{"compound": "triclinic Zr2Sc4Al4Zn2Ga3", "space_group": "No. 2", "method": "ML-r2SCAN meta-GGA", "intraband plasma frequency [eV]": 2.81}
{"compound": "BaSrNi3", "space_group": "P3m1", "method": "ML-r2SCAN+rVV10", "intraband plasma frequency [eV]": 2.82}